Rough figures, taken from calculations and perturbed at random

Formula; Symmetry; System; Method; Long-range migration barrier (within the (0 0 1) plane) [eV]
BN; P63/mmc; Ga interstitial in the +1 charge state, hexagonal; approximate r2SCAN; 0.45